Predictions of a model fitted to DFT

ML-r2SCAN+rVV10 run on melt-quenched amorphous S0.44Al0.35Te0.21 (remark: a learned potential made the glass) finished: energy of formation = -0.8 eV/atom
ML-r2SCAN meta-GGA run on Fe53Au (R32) finished: shear modulus G = 53 GPa
an ML model of the study of adsorption in HSE06 (starting from r2SCAN's structures) run on SrCa3Zn8O12 (P1), (23-2) surface finished: E_ads of H2O (HSE06) = -1.0 eV
ML-r2SCAN+rVV10 run on InTaO4(110) (P2/c)/Nb3B2(110) (P4/mbm) interface (remark: this method failed a lab check) finished: separation work = 3.3 J/m²
ML-r2SCAN meta-GGA run on crystalline Fe on amorphous HfO2 (remark: a learned potential made the glass) finished: unrelaxed work of adhesion = 2.1 J/m²
ML-r2SCAN+U run on InFeO4 (I4_122) finished: K0 = 131 GPa
ML-r2SCAN meta-GGA run on SrNbN7 (P2_1/m), Nb_Sr–Sr_Nb double antisite, charge: 0 finished: defect formation energy E_form of a closely spaced antisite pair = 4.8 eV
ML-r2SCAN+rVV10 run on Ta2NiTe5(0 2 1) slab (Cmcm) finished: WF = 4.8 eV